# Machine-learning estimates (not first-principles results)

compound; symmetry; system; functional; remark; result
C6H5BrN2O; P2_1/c; -; ML-r2SCAN meta-GGA; -; static dielectric constant κ 4.38
crystalline NbTa/Al2O3 stack; -; -; ML-r2SCAN meta-GGA; a learned potential made the glass; work of adhesion Wad for rigid separation 3.24 J/m2
VNb2N3; C2/m; (310)-oriented surface; an ML model of the study of adsorption in HSE06 (starting from r2SCAN's structures); -; HSE06 adsorption energy of H -0.10 eV
Ru7Zr2; P-31m; -; ML-r2SCAN, quasi-harmonic to first order; -; αV/3 at 300 K (r2SCAN) 7.7 ppm/°C
Al0.5625Ga0.4375N/Al0.125Ga0.875P on Al0.6875Ga0.3125N(0001); -; -; ML-HSE06 with spin–orbit coupling; this method failed a lab check; conduction band offset (Al0.125Ga0.875P relative to Al0.5625Ga0.4375N) -0.48 eV
TaPt2 on Ge(001); -; -; ML-r2SCAN meta-GGA; -; γ_int 0.87 J/m2
Cd4TeSe3; P-43m; I incorporated on the Te sublattice; ML-DD-RSH-CAM; further charges may be stable; ε(0/+1) − Ev 1.86 eV
Y5Si3(10-10)/Gd2O3(110) interface; -; -; ML-r2SCAN+rVV10 with HSE06 band edges; "this method failed a lab check; 4f levels left out"; n-type barrier height 0.95 eV
Mn6TiSi6; P6/mmm; pair of Mn_Ti and Ti_Mn antisite defects, charge: 0; ML-r2SCAN meta-GGA; -; energy cost of swapping two nearby atoms 1.59 eV
BeZn4S5; I-4m2; Li incorporated on the Zn sublattice; ML-r2SCAN with HSE06 band edges; further charges may be stable; ε(−1/0) − Ev 0.28 eV
bilayer PdNBr; -; -; ML-r2SCAN+rVV10; this method failed a lab check; interfacial work of separation 0.271 J/m2
tungsten; Im-3m; single platinum impurity atom; ML-r2SCAN meta-GGA; -; solution energy relative to the elemental solute 0.93 eV
Zn3Os; Pm-3m; (110)-oriented surface; ML-r2SCAN meta-GGA; -; work function 4.31 eV
GaTe monolayer/RhTe2; -; -; ML-r2SCAN+rVV10 with HSE06 band edges; this method failed a lab check; n-type barrier height 1.07 eV
SnZn2SiAs4; I-4; Zn-site vacancy, under the most favorable growth conditions for the defect; ML-r2SCAN with HSE06 band edges; further charges may be stable; formation energy with the Fermi level at midgap 1.12 eV
amorphous Ge11Sb9Te29Se51; -; -; ML-r2SCAN+rVV10; a learned potential made the glass; mass density ρm 4.92 g/cm^3